Estimates, from a fitted model

Columns: ML-estimated fundamental band gap [eV]; ML-estimated incompressibility [gigapascals]
Zr<sub>0.5</sub>Sn<sub>0.5</sub>O<sub>2</sub> is 4.79, 200
Fe6TbSr9ClO19 is 2.28, 120
MnOsPb<sub>2</sub>O<sub>6</sub> (P2<sub>1</sub>/c, No. 14) is 0.56, 130
K3BAs2 is 1.96, 16
AgZn<sub>2</sub>GaO<sub>4</sub> is 2.26, 120
Sr<sub>2</sub>Hf<sub>0.53</sub>Ti<sub>1.47</sub>O<sub>6</sub> is 3.29, 160
CsBi1.8Lu0.2O4Cl (C2/m) is 2.98, 31
Zn<sub>0.9</sub>Sr<sub>0.1</sub>O is 3.19, 130
SnP2 is 0.88, 52
BiNaCs2Br6 is 2.63, 17
K<sub>2</sub>Tm<sub>2</sub>Si<sub>3</sub>O<sub>10</sub> is 6.53, 80
BaLaAgSe3 is 2.27, 45
Sr10Cu2.5Mn2.5Bi10O29 is 1.87, 71
WY6Nd3Br3O15 is 3.65, 100
CsGdMgTe<sub>3</sub> is 2.47, 20
YSeBr is 3.09, 25
Ca<sub>2</sub>P<sub>4</sub>Te<sub>2</sub>H<sub>2</sub>O<sub>17</sub> is 4.69, 56
Eu<sub>2</sub>Re<sub>0.4</sub>Mo<sub>3.6</sub>O<sub>15</sub> is 2.77, 64
Tl<sub>6</sub>Y<sub>2</sub>V<sub>2</sub>Te<sub>4</sub>S<sub>11</sub> is 1.18, 28
In<sub>1.9</sub>Al<sub>0.1</sub>ZnS<sub>4</sub> is 2.77, 63
Ba<sub>2</sub>MnAg<sub>1.16</sub>Cu<sub>0.7</sub>Se<sub>2</sub>O<sub>2</sub> is 1.32, 64
Mg<sub>2</sub>InAgSe<sub>2.4</sub>S<sub>1.6</sub> is 2.23, 51
Y<sub>2</sub>SiS<sub>5</sub> is 2.83, 66
InAs<sub>0.73</sub>Sb<sub>0.27</sub> is 0.19, 56